Properties predicted by machine learning for real and hypothetical materials (not simulated directly).

[ML-r2SCAN] non-crystalline SiC0.115N0.525 (2.552 g/cc) (remark: a learned potential made the glass): static dielectric constant ε0 = 12.9
[ML-r2SCAN] Ga4 In15 Rb21 Sb26 (Pm): effective mass of holes = 0.70 m0
[an ML model of a learned potential] non-crystalline Se-As-Si-Sb (24 at.% As, 13 at.% Si and 12 at.% Sb, balance Se): mass density = 4.10 g/cm³
[ML-r2SCAN+rVV10 with HSE06 band edges] film of orthorhombic Ag3Sn(001) on tetragonal thallium tetrafluoroaluminate (001) (remark: this method failed a lab check): electron injection barrier = 2.13 eV
[ML-HSE06 + SOC] interface of In0.3125Ga0.6875As0.75Sb0.25 with Al0.0625In0.9375P (substrate: GaAs(001)) (remark: this method failed a lab check): VBM of the first layer relative to the second layer = 0.87 eV
[ML-r2SCAN+rVV10] rhombohedral Ca2Pt3O8(0001)/tetragonal tristrontium silicate (110) stack (remark: this method failed a lab check): work of interfacial separation = 1.40 J m⁻²
[ML-r2SCAN] B1 Nd2 Pt2 Rh4(100) slab (P4/mmm): surface energy per unit area = 1.93 J m⁻²
[ML-r2SCAN+rVV10] chromium(110)/zinc blende-type silicon carbide (110) (remark: this method failed a lab check): work of separation (WoS) = 3.90 J m⁻²
[ML-HSE06] AsLiBSe3 (P21) (remark: without LO-TO splitting): highest Γ-point phonon frequency = 843 1/cm
[ML-PBEsol + SOC] Cu1 Ta1 Zr1 (P4/nmm): electrical resistivity at 300 K = 26.5 μΩ-cm
[ML-HSE06] In1 Ir1 La1 O6 (P-31c): ε∞ = 5.48
[ML-r2SCAN+rVV10] C6H4ClCu2N5 (Cc): me* = 5.3 m0